ML estimates (not simulated directly)

Calculations on orthorhombic RbAl3P6O20 (C222_1) with ML-r²SCAN shifted to the HSE06 gap yield a direct optical absorption onset E_onset at 1 μm⁻¹ of 8.71 eV.
With ML-r²SCAN shifted to the HSE06 gap, we obtain for monoclinic Rb2P2Pd2IF15 (P2_1/c) a direct optical absorption onset E_onset at 1 μm⁻¹ of 3.16 eV.
Calculations on triclinic U2AlTl3Ag3S10 (P-1) with ML-r²SCAN shifted to the HSE06 gap with spin–orbit coupling yield a direct optical absorption onset E_onset at 1 μm⁻¹ of 1.85 eV.
With ML-r²SCAN+rVV10 shifted to the HSE06 gap, we obtain for CsK2CdCl5 (P-1) a direct optical absorption onset E_onset at 1 μm⁻¹ of 5.37 eV.